These calculated values have been blurred a little, so none is exact

crystal & system & theory & thermodynamic 0/-1 level above the valence band [eV] \\
\hline
monoclinic HfO2 & Nb on Hf's site next to interstitial H & approximate HSE06 & 4.1 \\